Estimates, from a fitted model

Columns: ML-estimated band gap [eV]; ML-estimated bulk modulus [GPa]; ML-estimated Vickers hardness [GPa]
Co₀.₀₃Zn₂.₉₇MnO₄: 3.08 130 4.72
ZnHg3S1.8O0.2Cl4: 2.60 27 0.73
Nb₂BaK₂Se₁₁: 1.54 19 1.42
Si₀.₉Ge₂.₁Ru₂: 0.47 180 8.6
Cr₂Li₃Rb₆Sb₃F₃₀: 3.61 26 1.73
W₂InKO₆: 1.13 150 10.0
Fe₂Ca₃Br₂O₅: 2.03 73 3.33
BiTlSrS₃: 1.42 37 1.03
Mo0.96Pd0.04S2: 1.76 55 5.5
NaRh0.98Cr0.02O2: 1.76 130 6.9
Cmcm ZrAgRbS₃: 1.79 39 1.73
LaMnAs₀.₄P₀.₆O: 0.99 75 4.33
Na0.94Rb0.06H6BrO5: 5.13 21 0.69
Ca₀.₉₆Sr₀.₀₄LiAs: 1.80 46 3.94
LaAs₃S₆: 1.93 34 1.37
P4/nmm Sr0.6Ba0.4CuSF: 3.16 69 2.35
Pd₀.₉₅Mn₀.₀₅S: 0.88 110 3.64
P2₁/c Ge₂Ir: 0.74 170 7.1
SrCsCO₃F: 6.36 47 2.49
Zn0.91Mn0.09Ga2Se4: 2.41 47 2.94
AgErCaTe₃: 1.44 41 1.52
BaSrCdSb2: 0.77 35 2.31
Immm Ca₂BaS₃: 4.06 55 2.70
In0.9Tm0.1GaS3: 2.75 42 3.29
In₅Mg₄CsS₁₂: 2.91 44 2.35
Ibam Eu2CdSb2: 0.58 41 2.30
Mn₂Nd₅O₁₂: 1.93 150 8.5
SnH5CI2.5Br0.5N2: 1.69 10 1.05
Cd₃As₀.₆P₁.₄: 0.36 61 1.97
ErCsO₂: 4.74 90 4.57
BiSe₀.₉₅Sc₀.₀₅I: 1.21 23 0.79
ScNb₂NO₅: 2.52 200 9.6